compound  space group  functional  result
BaZnAgAu  No. 38  ML-DFT (r2SCAN)  shear modulus μ 16.9 GPa
Sr2Sc2O5  No. 12  ML-hybrid DFT (HSE06)  electronic dielectric constant 3.43